# Learned estimates of DFT results for real and hypothetical materials

| Crystal | Functional | Remark | Static dielectric constant |
|---|---|---|---|
| non-crystalline Hf₀.₄₇Ti₀.₂₈La₀.₁₈Ba₀.₀₇O₁.₈₄ | ML-r²SCAN | a learned potential made the glass | 21 |
| non-crystalline Nb₀.₅₈Ti₀.₂₇La₀.₁₅O₂.₂₁₅ | ML-r²SCAN | a learned potential made the glass | 26 |
| amorphous C24Si25B28N23 at 2.934 g/cm³ | ML-r²SCAN | a learned potential made the glass | 12 |
| amorphous Co67Ge25Al8 oxide | ML-r²SCAN | a learned potential made the glass | 11 |
| non-crystalline Si₀.₄₅C₀.₁₂N₀.₄₃ (mass density 2.501 g cm⁻³) | ML-r²SCAN | a learned potential made the glass | 9 |
| non-crystalline Nb₀.₈₆Zr₀.₁₄O₂.₄₃ | ML-r²SCAN | a learned potential made the glass | 24 |
| non-crystalline Si₀.₇₆K₀.₂₄OxNy (N/(N+O) = 0.34) | ML-r²SCAN | a learned potential made the glass | 6.5 |
| non-crystalline Si₀.₅₇N₀.₄₃ (mass density 2.800 g cm⁻³) | ML-r²SCAN | a learned potential made the glass | 12 |
| amorphous Si47H26C27 at 2.101 g/cm³ | ML-r²SCAN | a learned potential made the glass | 10 |
| amorphous Sb67Zn19Ba14 oxide | ML-r²SCAN | a learned potential made the glass | 14 |
| non-crystalline Ti₀.₇₂Sc₀.₂₈O₁.₈₆ | ML-r²SCAN | a learned potential made the glass | 28 |
| amorphous Hf67La33 oxynitride with 10% N | ML-r²SCAN | a learned potential made the glass | 22 |
| amorphous Al37Sn34Ga18In11 oxide | ML-r²SCAN | a learned potential made the glass | 12 |
| non-crystalline Si₀.₆₉La₀.₂₁K₀.₀₅Mg₀.₀₅O₁.₇₇ | ML-r²SCAN | a learned potential made the glass | 8 |
| amorphous Ge42Sb20Se30Te8 | ML-r²SCAN | a learned potential made the glass | 27 |
| amorphous K34In34As32 oxide | ML-r²SCAN | a learned potential made the glass | 10 |
| non-crystalline Nb₀.₅₂Hf₀.₃₅B₀.₁₃O₂.₁₉₅ | ML-r²SCAN | a learned potential made the glass | 18 |
| non-crystalline Fe₃₆H₂₃Si₄₁ (mass density 2.102 g cm⁻³) | ML-r²SCAN | a learned potential made the glass | 15 |
| non-crystalline Zr₀.₃₃Ta₀.₂₅Si₀.₂₆Al₀.₁₆O₂.₀₄₅ | ML-r²SCAN | a learned potential made the glass | 13 |
| non-crystalline Ge₃₃Se₂₅Te₄₂ | ML-r²SCAN | a learned potential made the glass | 18 |
| amorphous Sn58Zn22Si12Al8 oxide | ML-r²SCAN | a learned potential made the glass | 13 |
| non-crystalline Si₀.₅₁Ca₀.₄₉OxNy (N/(N+O) = 0.25) | ML-r²SCAN | a learned potential made the glass | 10 |
| non-crystalline In₀.₈P₀.₂O₁.₇ | ML-r²SCAN | a learned potential made the glass | 14 |
| amorphous Si54Fe35Zr11 oxide | ML-r²SCAN | a learned potential made the glass | 7.2 |
| amorphous Al74Zn17Hf9 oxide | ML-r²SCAN | a learned potential made the glass | 10 |
| amorphous Hf48Ba43Si9 oxide | ML-r²SCAN | a learned potential made the glass | 15 |
| non-crystalline B₀.₆₂Ga₀.₃₈OxNy (N/(N+O) = 0.79) | ML-r²SCAN | a learned potential made the glass | 9 |
| non-crystalline Si₀.₆₁Al₀.₃₂Ti₀.₀₇OxNy (N/(N+O) = 0.17) | ML-r²SCAN | a learned potential made the glass | 6.5 |
| non-crystalline Nb₀.₇₄Ti₀.₂₁Ta₀.₀₅O₂.₃₉₅ | ML-r²SCAN | a learned potential made the glass | 25 |
| non-crystalline Si₀.₈Al₀.₁₄Ca₀.₀₆O₁.₈₇ | ML-r²SCAN | a learned potential made the glass | 4.6 |
| non-crystalline Ti₀.₅₅Si₀.₃₅Sc₀.₁O₁.₉₅ | ML-r²SCAN | a learned potential made the glass | 14 |
| amorphous Si62Al24B14 oxynitride with 34% N | ML-r²SCAN | a learned potential made the glass | 6.1 |